Machine-learning estimates, not calculations

| crystal | theory | remark | work of separation [J/m²] |
|---|---|---|---|
| HfN(100)/YI3(0001) | ML-r2SCAN+rVV10 | this method failed a lab check: work of separation | 0.5 |
| Ti2GaN(0001)/ZrW2(111) | ML-r2SCAN+rVV10 | - | 5.82 |
| TbMg(100)/Ta3AlC2(0001) | ML-r2SCAN+rVV10 | - | 3.29 |
| Ti3SiC2(0001)/RuO2(110) | ML-r2SCAN+rVV10 | - | 5.39 |
| Hf(10-10)/InBi(001) | ML-r2SCAN+rVV10 | - | 2.05 |
| AuSn(10-11)/K2PtCl4(201) | ML-r2SCAN+rVV10 | this method failed a lab check: work of separation | 0.32 |
| P42/mnm IrO2(100) on I-42m Cu2HgSiTe4(001) | ML-r2SCAN+rVV10 | this method failed a lab check: work of separation | 1.39 |
| TaC(100)/Rb2TeCl6(100) | ML-r2SCAN+rVV10 | this method failed a lab check: work of separation | 0.39 |
| CoGa3(001)/TaMoN(001) | ML-r2SCAN+rVV10 | - | 1.9 |
| YAg(110)/Dy(0001) | ML-r2SCAN+rVV10 | - | 2.02 |
| Ru(10-10)/Nb5Te4(110) | ML-r2SCAN+rVV10 | - | 2.65 |
| YNi2(111)/SnSb2Te4(0001) | ML-r2SCAN+rVV10 | this method failed a lab check: work of separation | 1.98 |